Throughout this document, values are a machine-learned model's estimates of what the named functional would produce, not calculations or measurements. Some random noise has been added.

In ML-estimated r2SCAN+rVV10, the relaxed work of separation (impurity left on the energetically preferred surface) associated with the Pt3Sn(111)/litharge-type PbO(001) interface with a sheet density of 3.2e14 N atoms per cm² (remark: this method failed a lab check: a work of adhesion's change between two substrates) is about 0.5 J/m2.
ML-estimated r2SCAN interfacial segregation energy for substitutional S on the Si site at the interface that SiGe(110) forms with Hf2Au (relaxed from COD 1510176) (remark: an idealized interface): about -3.60 eV.
With exchange and correlation described by ML-estimated r2SCAN, the interfacial segregation energy (energy at the preferred interface site, taking the semiconductor interior as zero) for one Mg atom in place of a host Ge atom at the Ge(001) face beneath a layer of Nb (bcc) (remark: an idealized interface) is about -1.6 eV.
Method: ML-estimated HSE06; property: binding energy (drop in energy from two distant neutral defects to one neutral pair); structure: interstitial B and Hf on the Si sublattice in adjacent positions in the SiGe, ordered as zinc blende (the real alloy is random) lattice; value: about 1.4 eV.
For the first-neighbour pair formed by a single Zn atom replacing Ge and Ta occupying one Ge site in SiGe, ordered as zinc blende (the real alloy is random), we find the ML-estimated HSE06 binding energy (neutral pair relative to its separate neutral parts, positive if bound) to be about 1.21 eV.
As for substitutional Mg at the Zn/Si(110) interface (remark: an idealized interface), the segregation energy (minimum dopant energy over interface sites minus its energy within the semiconductor) with ML-estimated r2SCAN comes out at about -2.3 eV.
Note on the B_Si substitutional defect at the interface that Si(001) forms with Ti2Cu3 (remark: an idealized interface): solute segregation energy (energy with the dopant at its preferred interface site less that with it in the semiconductor) with ML-estimated r2SCAN is -1.9 eV.
Q: What is the ML-estimated r2SCAN segregation energy for one Sn atom in place of a host Si atom sitting between the amorphous La0.8Si0.2O1.6 film and the Si(001) surface (remark: an idealized interface; a learned potential made the glass)? A: 0.1 eV.
For the defect-defect binding energy of the nearest-neighbour pair of substitutional Hf on the Ti site and Fe occupying one Ti site in rutile TiO2 (remark: all defects neutral), ML-estimated HSE06 yields about 0.39 eV.
For SiGe in which the Ge monovacancy has captured a single N interstitial, the defect-pair binding energy (all species neutral, positive for attraction) at the ML-estimated HSE06 level of theory is 3.0 eV.
For a system consisting of Pt(111) bonded to rutile-type TiO2(110) with 1.4e15 atoms/cm² of O in between (remark: not checked against measurements), the ML-estimated r2SCAN relaxed interfacial work of separation is 0.1 J/m2.
Here the binding energy for a complex of Ag at a site normally held by W and the Cl-on-S substitution at nearest-neighbour separation in bulk 2H-WS2 (remark: all defects neutral) is given by ML-estimated HSE06 as about 2.1 eV.
The table lists the ML-estimated r2SCAN segregation energy (dopant energy at the best interface site minus that inside the semiconductor) for Yb (fcc) on Si(111) with a single Zn interstitial at the interface (remark: an idealized interface) as about -3.08 eV.
